Surrogate-model predictions for materials that may not exist (not calculations).

With ML-r2SCAN, we obtain for Al2MnZr2TbB2 (Pmmm) a reflectivity (450 nm) of 49.1 %. With ML-r2SCAN, we obtain for Pt5CuNb3 (I41/amd) a reflectivity (450 nm) of 55.6 %. With ML-r2SCAN, we obtain for TaTiCNBr2 (Pmm2) a reflectivity (450 nm) of 28.4 %. With ML-r2SCAN, we obtain for Ir3In2 (P42/mnm) a reflectivity (450 nm) of 55.9 %. Calculations on Ga3PtSc (P2/m) with ML-r2SCAN yield a reflectivity (450 nm) of 52.5 %. Calculations on IrCoNbMg (F-43m) with ML-r2SCAN yield a reflectivity (450 nm) of 56.6 %. With ML-r2SCAN, we obtain for AlIr2Pd6 (Imma) a reflectivity (450 nm) of 65.0 %. Calculations on La3Sr4Si16Ge (Cmmm) with ML-r2SCAN yield a reflectivity (450 nm) of 47.5 %.